Neural-network predictions for known or invented materials:

| Formula | Space group | System | Functional | Remark | Formation energy with Fermi level at valence band top (charge -1) [eV] |
|---|---|---|---|---|---|
| HfNiSn | F-43m | interstitial hydrogen atom (H<sub>i</sub>), optimal growth conditions for forming the defect | ML-r²SCAN with HSE06 band edges | further charges may be stable | 2.4 |
| Li<sub>3</sub>PTe<sub>4</sub> | Pmn2<sub>1</sub> | promethium on the tellurium site (Pm<sub>Te</sub>), optimal growth conditions for forming the defect | ML-r²SCAN with HSE06 band edges | further charges may be stable | 4.7 |